ML-DFT-HSE06 gives CaNi3O6 (space group P63/m) a predicted energy gap of 2.3 eV.
ML-r2SCAN+rVV10 predicts that BiAl2Se3 (space group No. 71) has a bulk modulus B_0 of 50 GPa.
ML-RPBE gives a wurtzite NiO(21-30) slab a DFT-RPBE adsorption energy E_ads of N of 1.9 eV.
ML-DFT-PBEsol gives ZrFe2Cu (space group No. 139) an electron-phonon resistivity at 300 K of 27 μΩ cm.
ML-DFT-r2SCAN gives Ca2YIn4Pd10Au11 (space group No. 12) a ΔH_f of -0.5 eV per atom.
ML-r2SCAN+rVV10 gives NiAl(110) on C-ended Ti3AlC(001) (antiperovskite structure) (remark: this method failed a lab check) a work of separation of 3.0 J m-2.
ML-DFT-r2SCAN predicts that CaBi2SiO6 (space group No. 4) has a low-frequency dielectric constant of 22.
ML-HSE06 with spin–orbit coupling gives the interface of Al0.0625Ga0.9375As0.4375Sb0.5625 with MgSeTe (Te fraction 0.0625) (substrate: InP(001)) (remark: this method failed a lab check) a VBO (Al0.0625Ga0.9375As0.4375Sb0.5625 − MgSe0.9375Te0.0625) of 2.0 eV.
ML-DFT-r2SCAN gives crystalline NbRhN2 on an a-ZrO2 substrate, with 2 interfacial O atoms per nm² (remark: a learned potential made the glass) a work of separation W_sep without relaxation of 3.5 J m-2.
ML-DFT-HSE06 predicts that K4Cu2Te2S (space group No. 60) has an electronic dielectric constant of 3.9.
ML-r2SCAN+rVV10 predicts that NiAl(110) on Pt-ended PtCoO2(0001) (delafossite structure) (remark: this method failed a lab check) has a work of separation of 5.4 J m-2.
ML-DFT-r2SCAN predicts that BaSrBiSbO6 (space group No. 146) has a mean κ_lat at 300 K with no phonon–isotope scattering (r2SCAN phonon BTE) of 1.7 W/(m K).
ML-DFT-r2SCAN predicts that a TiCu3Al2(21-30) slab (space group No. 194) has a specific surface energy of 1.8 J m-2.
ML-r2SCAN+rVV10 gives In7Ge42Si51 glass (remark: a learned potential made the glass) a formation energy per atom of 0.2 eV per atom.
ML-HSE06 with spin–orbit coupling gives the interface of SiSn (Sn fraction 0.125) with In0.125Al0.3125Ga0.5625As0.625P0.375 (substrate: Ge(110)) (remark: this method failed a lab check) a VBO (Si0.875Sn0.125 − In0.125Al0.3125Ga0.5625As0.625P0.375) of 0.4 eV.
ML-r2SCAN+U predicts that Ca3Pu2O7 (space group No. 139) has an average electron effective mass of 6 mₑ.
ML-DFT-r2SCAN gives a ZnBeO2(110) slab (space group No. 33) a specific surface energy of 1.3 J m-2.
ML-r2SCAN+rVV10 gives Sr3La10Te15F2 (space group No. 164) a bare plasma frequency ω_pl of 1.6 eV.
ML-DFT-r2SCAN gives Tb2Fe11Sn3B8Ir12 (space group I-4m2) a bulk modulus B_0 of 211 GPa.
ML-r2SCAN+D3 gives Si23As21Se29S27 glass (remark: a learned potential made the glass) a predicted bandgap energy with band tails omitted of 2.2 eV.
ML-r2SCAN with HSE06 band edges gives ScIn3 on O-terminated diamond(001) (remark: this method failed a lab check) an E_c − E_F at the interface of 3.5 eV.
ML-r2SCAN+U predicts that CaMg30NiO32 (space group No. 123) has a ΔH_f of -3.0 eV per atom.
ML-r2SCAN+rVV10 gives Ba5CaIn2CuSe9 (space group P1) (remark: without LO-TO splitting) a highest phonon wavenumber at q = 0 (without LO–TO splitting) of 238 1/cm.
ML-r2SCAN+rVV10 gives SnS monolayer contacted by Ir(110) an ideal work of separation (unrelaxed) of 3.6 J m-2.